Machine-learning estimates for materials that may not exist (not simulated directly)

SrZn₂As₂(101̄1)/Ca₃WO₆(001) heterojunction by ML-r²SCAN+rVV10 with HSE06 band edges -> barrier height for holes going from the film to the substrate 3.8 eV
Au₂O₃(010)/rhombohedral Al₂O₃(0001) heterojunction by ML-r²SCAN+rVV10 with HSE06 band edges -> barrier height for holes going from the film to the substrate 0.7 eV
Rh₂S₃(100)/Bi₂MoO₆(100) heterojunction by ML-r²SCAN+rVV10 with HSE06 band edges -> barrier height for holes going from the film to the substrate 2.1 eV
ScNbO₄(110)/Si(111) heterojunction, fit 2 by ML-r²SCAN+rVV10 with HSE06 band edges -> barrier height for holes going from the film to the substrate -4.0 eV
Imm2 SrSi6N8(010) on Fd-3m Ge(110) by ML-r²SCAN+rVV10 with HSE06 band edges -> barrier height for holes going from the film to the substrate -2.2 eV
Ta₃N₅(001)/PbS(100) heterojunction by ML-r²SCAN+rVV10 with HSE06 band edges -> barrier height for holes going from the film to the substrate -1.0 eV
Ca₄P₂O(001)/Ca₃BN₃(110) heterojunction by ML-r²SCAN+rVV10 with HSE06 band edges -> barrier height for holes going from the film to the substrate -0.2 eV
MgF₂(100)/tetragonal GeO₂(100) heterojunction by ML-r²SCAN+rVV10 with HSE06 band edges -> barrier height for holes going from the film to the substrate -2.7 eV
BaSe(100)/BAlP₂(100) (Pmc2₁) [wurtzite (11-20)] heterojunction by ML-r²SCAN+rVV10 with HSE06 band edges -> barrier height for holes going from the film to the substrate -0.8 eV
CaO(100)/Na₂PtO₂(011) heterojunction by ML-r²SCAN+rVV10 with HSE06 band edges -> barrier height for holes going from the film to the substrate -1.1 eV
GdAlO₃(100)/CaF₂(110) heterojunction by ML-r²SCAN+rVV10 with HSE06 band edges (remark: 4f levels left out) -> barrier height for holes going from the film to the substrate 2.6 eV
Gd₃GaO₆(110)/rhombohedral CuAlO₂(011̄2) heterojunction by ML-r²SCAN+rVV10 with HSE06 band edges (remark: 4f levels left out) -> barrier height for holes going from the film to the substrate -1.6 eV
Y₂GeO₅(101̄)/Na₂S(110) heterojunction by ML-r²SCAN+rVV10 with HSE06 band edges -> barrier height for holes going from the film to the substrate -1.8 eV
KAs(001)/Bi₂GeTe₄(0001) heterojunction by ML-r²SCAN+rVV10 with HSE06 band edges -> barrier height for holes going from the film to the substrate 0.9 eV
HfO₂(001) (Pbca)/BaMg₂Sb₂(0001) heterojunction by ML-r²SCAN+rVV10 with HSE06 band edges -> barrier height for holes going from the film to the substrate -4.5 eV
NaI(100)/cubic Sn(111) heterojunction, fit 3 by ML-r²SCAN+rVV10 with HSE06 band edges -> barrier height for holes going from the film to the substrate -2.5 eV
NaHF₂(112̄0)/TeO₃(0001) heterojunction by ML-r²SCAN+rVV10 with HSE06 band edges -> barrier height for holes going from the film to the substrate -0.8 eV
AgInSe₂(110)/Al₄C₃(0001) heterojunction by ML-r²SCAN+rVV10 with HSE06 band edges -> barrier height for holes going from the film to the substrate -0.3 eV
Mg₂Ge(110)/CuGaS₂(101) heterojunction by ML-r²SCAN+rVV10 with HSE06 band edges -> barrier height for holes going from the film to the substrate 1.1 eV
P21/c NdS2(100) on Pm-3m BaSnO3(100) by ML-r²SCAN+rVV10 with HSE06 band edges (remark: 4f levels left out) -> barrier height for holes going from the film to the substrate 2.5 eV
InSe(0001) (P6₃/mmc)/CdP₂(100) heterojunction by ML-r²SCAN+rVV10 with HSE06 band edges -> barrier height for holes going from the film to the substrate -0.8 eV
Pbam Pb3O4(100) on I4/m Ba2CaWO6(112) by ML-r²SCAN+rVV10 with HSE06 band edges -> barrier height for holes going from the film to the substrate 1.1 eV
YScO₃(110)/RbO(011) heterojunction by ML-r²SCAN+rVV10 with HSE06 band edges -> barrier height for holes going from the film to the substrate -1.5 eV
GaSb(110)/GeS(100) heterojunction, fit 3 by ML-r²SCAN+rVV10 with HSE06 band edges -> barrier height for holes going from the film to the substrate 0.5 eV